Machine-learning estimates, not calculations

With estimated r2SCAN+rVV10, we obtain for tetragonal Pd4S(110) with an AlB2-type ThNi2(0001) overlayer a work of interfacial separation of 4.05 J m⁻².

Calculations on P4/mmm CuAu(101) on Fm-3m Ag(100) with estimated r2SCAN+rVV10 yield a work of interfacial separation of 2.33 J m⁻².

Calculations on Fm-3m Co2FeSi(110) on F-43m InSb(110) with estimated r2SCAN+rVV10 (remark: this method failed a lab check: work of separation) yield a work of interfacial separation of 1.79 J m⁻².

Calculations on orthorhombic YGe3(021) with a cubic Ca(100) overlayer with estimated r2SCAN+rVV10 yield a work of interfacial separation of 2.05 J m⁻².

With estimated r2SCAN+rVV10, we obtain for cubic BP(110) with a chalcopyrite-type ZnSnSb2(101) overlayer a work of interfacial separation of 1.07 J m⁻².

With estimated r2SCAN+rVV10, we obtain for orthorhombic MoP2(111) with a cubic V3Sb(110) overlayer a work of interfacial separation of 4.85 J m⁻².

With estimated r2SCAN+rVV10, we obtain for α-W(100) with an orthorhombic Mo2C(111) overlayer a work of interfacial separation of 5.9 J m⁻².

Calculations on rhombohedral Ti5Al2C3(0001) with a hexagonal VB2(10-11) overlayer with estimated r2SCAN+rVV10 yield a work of interfacial separation of 4.7 J m⁻².